Predictions of a model fitted to DFT for materials that may not exist (not simulated directly):

ML-r²SCAN+rVV10 predicts that a film of tungsten carbide (101̄1) on CuAu₃ (111) has a junction contact potential of -0.93 eV.
ML-r²SCAN+rVV10 predicts that P4/mmm MnPd(001) on Im-3m Nb(100) has a junction contact potential of 0.82 eV.
ML-r²SCAN+rVV10 predicts that a film of niobium phosphide (103) on gold (100), lattice match 3 has a junction contact potential of -0.18 eV.
ML-r²SCAN+rVV10 gives Fm-3m TiN(100) on P63/mmc Pm(0001) a junction contact potential of -0.52 eV.